Estimates, from a fitted model

# ML-estimated lattice constant a [nm]; ML-estimated Debye temperature Θ_D [K]
EuRbF4 (Fm-3m) is 0.702 255
CeTeP (P4/nmm) is 0.4648 237
CuSb2S3I (F-43m) is 0.811 191
AlCsRb2F6 (Fm-3m) is 0.905 253
Co9SrP4 (I4/mcm) is 0.838 415
CoMnNa2O4 (R-3m) is 0.3541 530
Li0.96Sr0.04NbO3 (R3c) is 0.5274 526
Ga4Ir4Tm3 (I-43m) is 0.841 231